# Properties predicted by machine learning for possibly hypothetical materials (not first-principles results)

When amorphous Zr65B25Ta10 is calculated with ML-DFT-r2SCAN (remark: a learned potential made the glass), the density is 7.21 g/cm³. We ran an ML model of a learned potential on a-Si22Ta9.1Ti2.7O54.3N11.9 and found that its density is 3.85 g/cm³. When ZnSe(001) with a Zn overlayer is calculated with ML-DFT-r2SCAN, the interface energy is 0.60 J/m². We ran ML-DFT-r2SCAN on K2Na2CaSn5F24 [Cm] and found that its hole mass is 7.8 m_e.